(151)-oriented NbTa$_2$Ge surface [Cmcm] by ML-DFT-PBEsol => work function φ 4.12 eV
(102)-oriented Ba$_2$BiF$_2$ surface [I4/mmm] by ML-r²SCAN+rVV10 => work function φ 2.69 eV
(013)-oriented YNi$_5$P$_2$ surface [Immm] by ML-DFT-r2SCAN => work function φ 4.12 eV
(010)-oriented ThSn surface [Pnma] by ML-DFT-r2SCAN => work function φ 3.32 eV
(11-20)-oriented Sc$_3$HfAl$_8$ surface [P3m1] by ML-DFT-r2SCAN => work function φ 4.20 eV
(01-12)-oriented Hf$_3$NbB$_4$ surface [R-3m] by ML-DFT-r2SCAN => work function φ 3.58 eV
YNb4S4 [I4/m], (110) surface by ML-r²SCAN+rVV10 => work function φ 3.05 eV
(01-12)-oriented Ag$_2$InGa surface [R-3m] by ML-DFT-r2SCAN => work function φ 4.22 eV